Learned estimates of DFT results for real and hypothetical materials (not calculations).

When MgNi6Ir (space group I4/mmm) is calculated with ML-r2SCAN, the atomisation energy per atom is 4.63 eV per atom. We ran ML-r2SCAN on SrIn5RhPb3 (space group R-3m) and found that its atomisation energy per atom is 3.00 eV per atom. When LiBa7 (space group Fm-3m) is calculated with ML-r2SCAN, the atomisation energy per atom is 1.99 eV per atom. When Ti2Ni2Sb (space group P4/mbm) is calculated with ML-r2SCAN, the atomisation energy per atom is 4.72 eV per atom. When HfTiTaPd (space group P4mm) is calculated with ML-r2SCAN, the atomisation energy per atom is 6.13 eV per atom. When PbLa4S5 (space group I4/mmm) is calculated with ML-r²SCAN+rVV10, the atomisation energy per atom is 5.77 eV per atom. We ran ML-r²SCAN+rVV10 on C15H16ITlORu (space group P-1) and found that its atomisation energy per atom is 4.85 eV per atom. When Bi2IrO7 (space group C2/c) is calculated with ML-r²SCAN+rVV10, the atomisation energy per atom is 4.18 eV per atom. We ran ML-r2SCAN on Lu3Sc2AlCr2O12 (space group P2_1/c) and found that its atomisation energy per atom is 6.73 eV per atom. We ran ML-r2SCAN on AuNiTe3 (space group Pmma) and found that its atomisation energy per atom is 3.06 eV per atom. We ran ML-r2SCAN on In9O2 (space group I4_1/amd) and found that its atomisation energy per atom is 2.91 eV per atom. We ran ML-r2SCAN on Tm2Ti3Ni35 (space group Fm-3m) and found that its atomisation energy per atom is 4.83 eV per atom. When ZrOsBiFe (space group F-43m) is calculated with ML-r2SCAN, the atomisation energy per atom is 5.15 eV per atom. When Ir2MnSi2 (space group C2/m) is calculated with ML-r2SCAN, the atomisation energy per atom is 5.97 eV per atom. We ran ML-r2SCAN on Sr4ZnSnHg14 (space group I4/mcm) and found that its atomisation energy per atom is 1.67 eV per atom. When LiMg2InSe4 (space group Pmn21) is calculated with ML-r2SCAN, the atomisation energy per atom is 3.44 eV per atom. We ran ML-r2SCAN on Ba9Co4Ni9 (space group Cmcm) and found that its atomisation energy per atom is 3.52 eV per atom. When C14H12NiN6O2S2 (space group P2_1/c) is calculated with ML-r²SCAN+rVV10, the atomisation energy per atom is 4.98 eV per atom. When Bi3HfSbO9 (space group P21) is calculated with ML-r2SCAN, the atomisation energy per atom is 4.86 eV per atom. We ran ML-r²SCAN+rVV10 on Co3IrIn2Te6 (space group P-3m1) and found that its atomisation energy per atom is 3.74 eV per atom. We ran ML-r²SCAN+rVV10 on Be2Ge2As3P (space group C2) and found that its atomisation energy per atom is 3.84 eV per atom. We ran ML-r2SCAN on CaZr3Sb4 (space group C2/m) and found that its atomisation energy per atom is 4.56 eV per atom. When Sr4Rh3Al (space group Pmm2) is calculated with ML-r2SCAN, the atomisation energy per atom is 3.70 eV per atom. When Zn4OS3 (space group Pmn2_1) is calculated with ML-r²SCAN+rVV10, the atomisation energy per atom is 3.44 eV per atom.